Estimates for ideal, clean interfaces

TiN (110) covered by Ce (001) / ML-estimated r2SCAN+rVV10 (remark: this method has passed no lab check, and failed one on pairs that react) / separation work 3.43 J m⁻²
ZrSiS (001) [P4/nmm] with a NbGa₃ (001) [I4/mmm] overlayer / ML-estimated r2SCAN+rVV10 / ideal work of separation (W_sep) 1.14 J m⁻²
Cu₃TaS₄ (110) [P-43m] with a ZnS (110) [F-43m] overlayer / ML-estimated r2SCAN+rVV10 / ideal work of separation (W_sep) 0.8 J m⁻²
PtSi (210) covered by Pb (001) / ML-estimated r2SCAN+rVV10 (remark: this method has passed no lab check, and failed one on pairs that react) / separation work 1.37 J m⁻²
Ag₂GeS₃ (010) [Cmc2₁] with a MgBr₂ (0001) [P-3m1] overlayer / ML-estimated r2SCAN+rVV10 / ideal work of separation (W_sep) 0.22 J m⁻²
Ca₂SiO₄ (100) [Pnma] with a NiGe (101) [Pnma] overlayer / ML-estimated r2SCAN+rVV10 (remark: this method failed a lab check: work of separation) / ideal work of separation (W_sep) 0.76 J m⁻²
CsH (100) [Fm-3m] with a ZrCoBi (110) [F-43m] overlayer / ML-estimated r2SCAN+rVV10 / ideal work of separation (W_sep) 0.72 J m⁻²
NaTaO₃ (001) covered by Zn (0001) / ML-estimated r2SCAN+rVV10 (remark: this method failed a lab check: a work of adhesion's change between two substrates) / separation work 0.56 J m⁻²
Ca₄Sb₂O (001) [I4/mmm] with a HfTe₂ (0001) [P-3m1] overlayer / ML-estimated r2SCAN+rVV10 (remark: this method failed a lab check: work of separation) / ideal work of separation (W_sep) 0.43 J m⁻²
Cr₃C₂ (101) [Pnma] with a Ta₂C (0001) [P-3m1] overlayer / ML-estimated r2SCAN+rVV10 / ideal work of separation (W_sep) 5.21 J m⁻²
SnF₄ (001) [I4/mmm] with a Cu₂CdGeSe₄ (001) [I-42m] overlayer / ML-estimated r2SCAN+rVV10 / ideal work of separation (W_sep) 0.32 J m⁻²
I4/mmm TiH2(101) on Fm-3m PbSe(100) / ML-estimated r2SCAN+rVV10 (remark: this method failed a lab check: work of separation) / ideal work of separation (W_sep) 0.69 J m⁻²
ThIr₅ (10-10) [P6/mmm] with a Cu (110) [Fm-3m] overlayer / ML-estimated r2SCAN+rVV10 / ideal work of separation (W_sep) 3.84 J m⁻²
Li₂CO₃ (001) covered by Tl (0001) / ML-estimated r2SCAN+rVV10 (remark: this method failed a lab check: a work of adhesion's change between two substrates) / separation work 0.36 J m⁻²
La₂O₃ (01-11) [P-3m1] with an In₄Sn₃O₁₂ (001) [P-1] overlayer / ML-estimated r2SCAN+rVV10 / ideal work of separation (W_sep) 1.44 J m⁻²
La₄Ti₃O₁₂ (0001) [R-3] with a MoC (10-10) [P-6m2] overlayer / ML-estimated r2SCAN+rVV10 (remark: this method failed a lab check: work of separation) / ideal work of separation (W_sep) 0.75 J m⁻²